Learned estimates of DFT results (not simulated directly)

| compound | functional | remark | unrelaxed work of adhesion [J m-2] |
|---|---|---|---|
| BiRe on amorphous HfO$_{2}$ | ML-DFT (r2SCAN) | a learned potential made the glass | 0.14 |
| Au$_{3}$Ta on amorphous Al$_{2}$O$_{3}$ | ML-DFT (r2SCAN) | a learned potential made the glass | 0.76 |
| crystalline CrHf on amorphous Al2O3 | ML-DFT (r2SCAN) | a learned potential made the glass | 3.94 |
| Sr on amorphous HfSiO4 | ML-DFT (r2SCAN) | a learned potential made the glass | 2.68 |
| Mg$_{3}$Nb on amorphous HfSiO$_{4}$, interfacial oxygen 4.5 nm⁻² | ML-DFT (r2SCAN) | a learned potential made the glass | 2.00 |
| La3Mo on amorphous SiO2 | ML-DFT (r2SCAN) | a learned potential made the glass | 2.59 |
| Pb3Ni on amorphous ZrO2 | ML-DFT (r2SCAN) | a learned potential made the glass | 0.20 |
| OsZr on amorphous Al$_{2}$O$_{3}$ | ML-DFT (r2SCAN) | a learned potential made the glass | 3.02 |
| RhLa on amorphous Al$_{2}$O$_{3}$ | ML-DFT (r2SCAN) | a learned potential made the glass | 2.31 |
| crystalline Re$_{3}$Al on amorphous SiO$_{2}$ | ML-DFT (r2SCAN) | a learned potential made the glass | 1.28 |
| crystalline Hf$_{3}$NbC$_{4}$ on amorphous HfO$_{2}$ | ML-DFT (r2SCAN) | a learned potential made the glass | 1.91 |
| crystalline Ta$_{3}$HfN$_{4}$ on amorphous Al$_{2}$O$_{3}$ | ML-DFT (r2SCAN) | a learned potential made the glass | 1.04 |
| crystalline Tc$_{3}$Ti on amorphous HfO$_{2}$, interfacial oxygen 4.5 nm⁻² | ML-DFT (r2SCAN) | a learned potential made the glass | 3.14 |
| crystalline Lu on amorphous Al$_{2}$O$_{3}$, interfacial oxygen 7 nm⁻² | ML-DFT (r2SCAN) | a learned potential made the glass | 3.73 |
| La3Ru on amorphous ZrO2 with 7 O/nm² between them | ML-DFT (r2SCAN) | a learned potential made the glass | 3.68 |
| Ta$_{3}$Be on amorphous SiO$_{2}$ | ML-DFT (r2SCAN) | a learned potential made the glass | 2.50 |
| crystalline Ti$_{3}$HfN$_{4}$ on amorphous Al$_{2}$O$_{3}$ | ML-DFT (r2SCAN) | a learned potential made the glass | 1.37 |
| crystalline Ni$_{3}$Ru on amorphous HfSiO$_{4}$ | ML-DFT (r2SCAN) | a learned potential made the glass | 0.98 |
| VPt on amorphous ZrO$_{2}$, interfacial oxygen 7 nm⁻² | ML-DFT (r2SCAN) | a learned potential made the glass | 3.38 |
| crystalline TaTiC$_{2}$ on amorphous HfSiO$_{4}$, interfacial oxygen 2 nm⁻² | ML-DFT (r2SCAN) | a learned potential made the glass | 2.26 |
| AlBe on amorphous HfO$_{2}$ | ML-DFT (r2SCAN) | a learned potential made the glass | 2.55 |
| VCo on amorphous ZrO2 | ML-DFT (r2SCAN) | a learned potential made the glass | 3.10 |
| ScGa on amorphous ZrO$_{2}$ | ML-DFT (r2SCAN) | a learned potential made the glass | 3.61 |
| Re3Zr on amorphous ZrO2 | ML-DFT (r2SCAN) | a learned potential made the glass | 3.58 |
| Pt3Sb on amorphous Al2O3 | ML-DFT (r2SCAN) | a learned potential made the glass | 0.45 |
| Ir$_{3}$Cu on amorphous HfO$_{2}$, interfacial oxygen 2 nm⁻² | ML-DFT (r2SCAN) | a learned potential made the glass | 2.04 |
| crystalline HfAuN$_{2}$ on amorphous Al$_{2}$O$_{3}$, interfacial oxygen 4.5 nm⁻² | ML-DFT (r2SCAN) | a learned potential made the glass | 3.26 |
| crystalline AlTa on amorphous HfO$_{2}$, interfacial oxygen 2 nm⁻² | ML-DFT (r2SCAN) | a learned potential made the glass | 3.01 |
| Ca$_{3}$Os on amorphous Al$_{2}$O$_{3}$, interfacial oxygen 2 nm⁻² | ML-DFT (r2SCAN) | a learned potential made the glass | 2.66 |
| largely disordered Be$_{3}$Ni on amorphous Al$_{2}$O$_{3}$ | ML-DFT (r2SCAN) | a learned potential made the glass | 2.95 |
| MnTa on amorphous HfO2 | ML-DFT (r2SCAN) | a learned potential made the glass | 3.28 |
| AuPt on amorphous Al$_{2}$O$_{3}$, interfacial oxygen 4.5 nm⁻² | ML-DFT (r2SCAN) | a learned potential made the glass | 1.89 |